Estimates from a network trained on simulations for materials that may not exist:

We ran ML-HSE06 on the magnesium zinc gallium sulfide MgZnGa<sub>4</sub>S<sub>8</sub> (C2/m, #12) and found that its estimated direct band gap is 2.4 eV.
When the Y-Pt-In compound YPt<sub>2</sub>In (P6<sub>3</sub>/mmc, #194) is calculated with ML-r²SCAN, the interband ε<sub>2</sub> at 3 eV is 10.
We ran ML-r2SCAN+rVV10 on amorphous Ge27As40S33 (remark: a learned potential made the glass) and found that its CN_avg is 3.
When the Ba-Ca-Zn-Pt compound Ba<sub>6</sub>CaZn<sub>5</sub>Pt<sub>4</sub> (P6<sub>3</sub>mc, #186) is calculated with ML-r²SCAN, the interband ε<sub>2</sub> at 0.5 eV is 60.
When NaGe4SbO7 (P63mc) is calculated with ML-r²SCAN, the piezoelectric voltage constant g<sub>33</sub> maximized over crystal orientation is 153 mV m/N.
When Na<sub>3</sub>Li<sub>3</sub>BeSiF<sub>12</sub> (P-1, #2) is calculated with ML-r2SCAN with spin–orbit coupling, the SOC-induced spin-splitting parameter α (conduction band) is 0.000 eV Å.
When the InAsP (P fraction 0.875)/InGaAs (In fraction 0.5) interface (substrate: GaAs(001)) is calculated with ML-HSE06 with spin–orbit coupling, the estimated bandgap of InAs<sub>0.125</sub>P<sub>0.875</sub> is 1.3 eV.
We ran ML-r2SCAN+rVV10 on La10H26O6P2Sn (P-1) and found that its splitting of the top two valence bands is 0.17 eV.
We ran ML-HSE06 on Sr2Ca6SiGeN8 (I41/a) and found that its theoretical density is 3.8 g/cm³.
When the titanium nickel arsenide TiNi<sub>4</sub>As<sub>2</sub> (P4<sub>2</sub>/mnm, #136) is calculated with ML-r²SCAN, the theoretical density is 8.1 g/cm³.
When the V-Cu compound VCu<sub>7</sub> (I4/mmm, #139) is calculated with ML-r²SCAN, the transverse acoustic velocity is 2.6 km s⁻¹.
We ran ML-r2SCAN+U on the lutetium cobalt aluminum oxide LuCoAl<sub>5</sub>O<sub>10</sub> (P2<sub>1</sub>/c, #14) and found that its Curie–Weiss temperature is 4 K.
When the calcium titanium ruthenium oxide Ca<sub>6</sub>TiRu<sub>2</sub>O<sub>12</sub> (C2/m, #12) is calculated with ML-r²SCAN, the phonon free energy F<sub>ph</sub>(298 K) is 33 meV per atom.
When the strontium platinum indium silicide Sr<sub>2</sub>Pt<sub>4</sub>In<sub>3</sub>Si (P-4m2, #115) is calculated with ML-r²SCAN, the total solar absorptance of an opaque surface is 34 %.
When Bi<sub>3</sub>PbSbO<sub>9</sub> (P2<sub>1</sub>, #4) is calculated with ML-r2SCAN shifted to the HSE06 gap, the index of refraction at 589 nm is 2.4.
When the Pt-Ag compound Pt<sub>6</sub>Ag (R-3m, #166) is calculated with ML-r²SCAN, the interband ε<sub>2</sub> at 5 eV is 4.6.